{"compound": "ordered SrSn0.75Ge0.25", "space_group": "Cmcm", "method": "ML-r2SCAN", "resistivity at 300 K [μΩ cm]": 81}
{"compound": "Al2AuPtSr", "space_group": "P4/nmm", "method": "ML-r2SCAN", "resistivity at 300 K [μΩ cm]": 27.7}
{"compound": "Co2Ga3", "space_group": "P-3m1", "method": "ML-r2SCAN", "resistivity at 300 K [μΩ cm]": 14.4}
{"compound": "Rh16PtIr7Y24", "space_group": "C2/m", "method": "ML-r2SCAN", "resistivity at 300 K [μΩ cm]": 10.8}
{"compound": "WNb3", "space_group": "Fm-3m", "method": "ML-r2SCAN", "resistivity at 300 K [μΩ cm]": 10.9}
{"compound": "La21Ta2Ga6Ir15", "space_group": "C2/m", "method": "ML-r2SCAN", "resistivity at 300 K [μΩ cm]": 184}
{"compound": "ScMnNbB6", "space_group": "P63/mmc", "method": "ML-r2SCAN", "resistivity at 300 K [μΩ cm]": 19.4}
{"compound": "Mn2NiPd9", "space_group": "P4/mmm", "method": "ML-r2SCAN", "resistivity at 300 K [μΩ cm]": 12.3}